ML estimates for real and hypothetical materials (not calculations)

With ML-LDA, we obtain for the (11-20) surface of rhombohedral Zn2W5 intermetallic (R-3m) a WF of 5.1 eV.
Calculations on the point defect As(Al) in rhombohedral barium aluminum arsenide (Ba3Al3As5) (R-3c) with ML-DD-RSH-CAM (remark: further charges may be stable) yield an E(0/-1) - E_VBM of 1.4 eV.
With ML-r2SCAN+rVV10, we obtain for B65C17Si18 glass (density 2.527 g/cm³) (remark: a learned potential made the glass) an energy of formation ΔEf of 0.3 eV atom⁻¹.
Calculations on orthorhombic bismuth tungsten sulfide (Bi2WS6) (Pnnm) with ML-r2SCAN yield a bulk modulus of 27 GPa.
Calculations on monoclinic NiPd8Al2 intermetallic (C2/m) with ML-r2SCAN yield an enthalpy of formation of -0.4 eV atom⁻¹.
Calculations on cubic TmMg(110)/orthorhombic BaB2Se6(001) with ML-r2SCAN+rVV10 with HSE06 band edges (remark: this method failed a lab check; 4f levels left out) yield a ΦBn of 0.9 eV.
Calculations on MoNbAlC (P-3m1) with ML-r2SCAN yield a bulk modulus of 201 GPa.
Calculations on ZrO2-P2O5 glass (molar ratio 81:19) with ML-r2SCAN+rVV10 (remark: a learned potential made the glass) yield a material density of 4.4 g/cc.
Calculations on monoclinic O15H11I2MnN3 (C2/c) with ML-r2SCAN+rVV10 yield a me* of 2.0 m_0.
Calculations on trigonal Fe7H3N2NaO6 (P3121) with ML-HSE06 yield a predicted band gap of 2.2 eV.
Calculations on GaP0.25Sb0.75/In0.375Al0.625As on InP(001) with ML-HSE06+SOC (remark: this method failed a lab check) yield a valence-band offset (GaP0.25Sb0.75 minus In0.375Al0.625As) of 0.8 eV.
Calculations on the Pt3Sn(111)–ML α-In2Se3 (tetrahedral In down) interface with ML-r2SCAN+rVV10 with HSE06 band edges (remark: this method failed a lab check) yield a ΦBn of 0.7 eV.
With ML-r2SCAN+rVV10 with HSE06 band edges, we obtain for an orthorhombic MgB4(100)/cubic RbI(100) heterostructure a valence-band offset (MgB4 minus RbI) of 3.5 eV.
With ML-r2SCAN with hybrid band edges, we obtain for the amorphous Al0.7Sm0.3O1.2Ti0.3/GaN interface (remark: a learned potential made the glass; this method failed a lab check; 4f levels left out) an electron tunneling barrier of 1.5 eV.
Calculations on the (001) surface of tetragonal Na5Cu8SnIr8 intermetallic (I4/mmm) with ML-r2SCAN+rVV10 yield a WF of 2.6 eV.
Calculations on monoclinic MoTe2(001) on a rhombohedral MgTiO3(10-14) substrate with ML-r2SCAN+rVV10 (remark: this method failed a lab check) yield an interfacial work of separation of 0.4 J/m2.
With ML-r2SCAN+rVV10, we obtain for the Ru(10-10)–ML PtSe2 interface a rigid work of separation of 2.6 J/m2.
Calculations on the Cu host with H solute at T = 400 K with ML-r2SCAN yield a grain boundary segregation free energy of -0.2 eV.
With ML-r2SCAN, we obtain for orthorhombic LaNb4AlZn4Pt6 (Pmmm) a plasma frequency of 3.5 eV.
Calculations on the fluorite-type ThO2(111)/Re(0001) interface with ML-r2SCAN+rVV10 with HSE06 band edges yield a ΦBn of 2.3 eV.
Calculations on tetragonal Sr2SmCu2NbO8 (I4/mcm) with ML-r2SCAN yield a me* of 1.0 m_0.
Calculations on the interface of CaTi0.75Ge0.25O3 with Ba0.5Pb0.5TiO3, pseudomorphic on SrTiO3(001) with an ML model of a dielectric-dependent hybrid+SOC (remark: this method failed a lab check) yield a valence-band offset (CaTi0.75Ge0.25O3 minus Ba0.5Pb0.5TiO3) of -1.2 eV.
With ML-r2SCAN+rVV10, we obtain for Sc2O3-La2O3-In2O3 glass (28 mol% La2O3 and 27 mol% In2O3, balance Sc2O3) (remark: a learned potential made the glass) a material density of 5.5 g/cc.
Calculations on the (102) surface of monoclinic sodium vanadium selenide (NaVSe2) (P21/m) with ML-r2SCAN yield a surface energy of 0.4 J/m2.
With ML-HSE06, we obtain for orthorhombic strontium manganese phosphide (Sr2MnP2) (Ibam) a high-frequency relative permittivity of 7.5.
With ML-r2SCAN, we obtain for hexagonal Mg2Zr3Rh3 intermetallic (P63/mcm) an elastic shear modulus of 36 GPa.
Calculations on Ge46Si28S26 glass with ML-r2SCAN (remark: a learned potential made the glass) yield a static dielectric constant of 16.
With ML-r2SCAN+rVV10, we obtain for the (110) surface of cubic cadmium indium aluminum telluride (CdInAlTe4) (P-43m) a VBM depth below vacuum of 5.5 eV.
Calculations on monoclinic sodium lithium protactinium selenide (Na2LiPaSe4) (P2/m) with ML-r2SCAN+rVV10 yield an effective hole mass of 1.4 m_0.
Calculations on Tl3Ga2F9 (P-1) with ML-HSE06 yield a predicted band gap of 5.6 eV.
Calculations on orthorhombic NiIr3 intermetallic (Cmmm) with ML-HSE06 yield a predicted band gap of 0.0 eV.
Calculations on NiP on Ga2AsSb(110) with ML-r2SCAN with HSE06 band edges (remark: this method failed a lab check) yield a ΦBn of 0.1 eV.